| formula | symmetry | theory | elastic constant (C33) [GPa] |
|---|---|---|---|
| triclinic As1 Hg1 P1 | P-1 | ML-r²SCAN+rVV10 | 52 |
| CaP4Te2 | Pnma | ML-r²SCAN+rVV10 | 63 |
| tetragonal Ba1 Ca4 Ge1 O17 P4 | P42_12 | ML-r2SCAN | 151 |
| monoclinic Cl2 Mn4 O7 Si1 Te1 | P2_1/m | ML-r²SCAN+U+rVV10 | 104 |
| Tb2NiSb2 | P63/mmc | ML-r2SCAN | 113 |
| triclinic Ir2 Mg1 Nb1 Pt1 Sb3 V1 | P-1 | ML-r2SCAN | 232 |
| ZrMgPd | Imma | ML-r2SCAN | 163 |
| trigonal Pd2 Se6 Te1 | P-31m | ML-r²SCAN+rVV10 | 57 |
| orthorhombic Si1 Te3 U4 | Cmmm | ML-r²SCAN+rVV10 | 101 |
| AgMg2ScSe4 | I-42m | ML-r2SCAN | 59 |
| hexagonal Hf3 N2 Te2 V1 | P6_3/mmc | ML-r2SCAN | 244 |
| monoclinic Fe1 Ga2 O6 Si1 | C2/c | ML-r²SCAN+U | 309 |
| orthorhombic Ba2 La1 Rh6 Y21 | Immm | ML-r2SCAN | 63 |
| trigonal Ge2 Ir2 Mg1 Zn3 | P3m1 | ML-r2SCAN | 209 |
| tetragonal As1 Er1 Mg1 | I4/mmm | ML-r2SCAN | 159 |
| monoclinic Al3 Sn3 Zn1 | P2/m | ML-r2SCAN | 90 |
| hexagonal Au1 Ga1 Hf1 | P-6m2 | ML-r2SCAN | 202 |
| SrCa3Cd8Sb8 | P-1 | ML-r²SCAN+rVV10 | 73 |
| orthorhombic Ca1 Ga10 Hf7 Rh2 Zr9 | Imm2 | ML-r2SCAN | 202 |
| Ca2Sn4PN3 | R-3m | ML-r2SCAN | 64 |
| Mn2Pt3Ga | R-3m | ML-r2SCAN | 322 |
| rhombohedral S1 Sb3 Te3 Y8 | R-3m | ML-r²SCAN+rVV10 | 100 |
| monoclinic Ba2 C1 Ti1 Y1 | P2_1/m | ML-r²SCAN+rVV10 | 42 |
| Co3B | I-4 | ML-r2SCAN | 372 |
| orthorhombic Ge4 S1 Se1 Te2 | Fmm2 | ML-r²SCAN+rVV10 | 55 |
| hexagonal Ir2 Mg3 Ni1 Y3 | P-62m | ML-r2SCAN | 120 |
| trigonal Ir1 V1 Zr4 | P-3m1 | ML-r2SCAN | 177 |
| Nb2VSi2RhO10 | C2/c | ML-r2SCAN | 313 |
| orthorhombic La3 Mo1 O7 | P2_12_12_1 | ML-r²SCAN+U and HSE06 | 200 |
| triclinic Al1 Ga1 Mo1 | P1 | ML-r2SCAN | 299 |
| tetragonal Ga3 Mg1 Y1 | I-4m2 | ML-r2SCAN | 121 |
| orthorhombic Ni1 Sc1 Si3 | Cmmm | ML-r2SCAN | 252 |